film of Sn(100) on MgWO4(−111) by ML-r²SCAN+rVV10 with HSE06 band edges => Schottky barrier Φ_n 0.52 eV
Mg4 N4 Ti3(10-12) surface [P-3m1] by ML-r2SCAN => surface energy 1.24 J/m²
amorphous Ti25.8Ta6.5O67.7 by ML-r²SCAN+rVV10 (remark: a learned potential made the glass) => material density 4.93 g cm⁻³
B1 Se3 Y1 [Ama2] by ML-r²SCAN and r²SCAN+rVV10 => high-frequency dielectric constant ε_∞ 5.69
F1 Lu1 O12 P4 Rb2 [Cmc2_1] by ML-HSE06 => predicted bandgap 7.02 eV
Ag1 Ge2(103) surface [I4/mmm] by ML-r2SCAN => surface energy 0.42 J/m²
Pm-3m MgAg(111)/F-43m YNiSb(110) by ML-r²SCAN+rVV10 (remark: this method failed a lab check) => interface separation energy 1.82 J/m²
amorphous Te26.7B8O65.3 by ML-r²SCAN+rVV10 (remark: a learned potential made the glass) => material density 5.12 g cm⁻³
Ba15 Ca1 Cu8 O24 [C2] by ML-r²SCAN+U => hole effective mass 2.38 mₑ
ordered Mg0.75Hg0.25Te [P4/ncc], Te_Hg by ML-HSE06 (remark: further charges may be stable) => trap level E_t − E_v (+/0) 0.59 eV
NbGa3 on a Si(001) substrate by ML-r2SCAN => energy per unit interface area 1.14 J/m²
FeCo2Ga on AlSb(110) by ML-r2SCAN => energy per unit interface area 1.79 J/m²
BaNH (barium imide) [R3m] by ML-vdW-DF3-opt2 => predicted bandgap 1.27 eV
Ag1 Au3 Fe3 Rh1 Sr3 [P-62m] by ML-r2SCAN => formation energy per atom -0.24 eV per atom
Cu1 O4 Pt3(221) surface [Pm-3n] by ML-r2SCAN => electron work function 5.50 eV
amorphous Al12.5Hf11Y9.1Sc5.3O62.2 by ML-r²SCAN+rVV10 (remark: a learned potential made the glass) => E_form -3.63 eV per atom
Lu2 S5 Ti1 [C2/m] by ML-r2SCAN => K_0 49.2 GPa
BiCa/a-ZrO2 by ML-r2SCAN (remark: a learned potential made the glass) => ideal work of separation with unrelaxed surfaces 2.02 J/m²
Ag1 B1 Cl4 [I-42m] by ML-r2SCAN => electron band mass 0.50 mₑ
F4 O2 Rb1 Re1 [P-42_1m], at 300 K by ML-r²SCAN+rVV10 => k_L (no isotope scattering) 0.61 W/m·K
Hg1 In4 Sb4 Te1(11-20) surface [R3m] by an ML model of the study of adsorption in HSE06 (starting from r²SCAN's structures) => DFT-HSE06 adsorption energy of atomic hydrogen 0.52 eV
amorphous Nb76Zr24 oxide by ML-r²SCAN with HSE06's shift (remark: a learned potential made the glass; this method failed a lab check) => predicted E_Tauc 4.21 eV
Ta2NO [P63/mmc], (0001) surface by ML-r2SCAN => r²SCAN adsorption energy of N -1.97 eV
Au3 Ca1 Ge1 [P4/nmm] by ML-r2SCAN => predicted bandgap 0.00 eV
I4/mmm BaO2(001) deposited on Pmn2_1 Te2SO7(110), coincidence cell 3 by ML-r²SCAN+rVV10 with HSE06 band edges => valence band step from Te2SO7 to BaO2 2.11 eV
As6 Fe1 In1 O24 Sc4 [Imm2], Vac_O^{0}, O-rich by ML-r2SCAN => defect formation energy 2.33 eV
Fm-3m AgCl(100) deposited on Cmce P(010) by ML-r²SCAN+rVV10 with HSE06 band edges => valence band step from P to AgCl -1.02 eV
TbCuAlSn2 [P3m1], neutral Tb vacancy, Tb-rich by ML-r2SCAN => defect formation energy 3.12 eV
Au1 Sc4 [Ccce] by ML-r2SCAN => plasma frequency 1.86 eV
monolayer PtSe2 on CuZn(110) by ML-r²SCAN+rVV10 with HSE06 band edges (remark: this method failed a lab check) => Schottky barrier Φ_n 0.89 eV
Cs3 Hf1 Lu3 O8 [P6_3/m] by ML-HSE06 => predicted bandgap 4.64 eV
MgTaN2 [R-3m] by ML-r2SCAN => shear modulus 168 GPa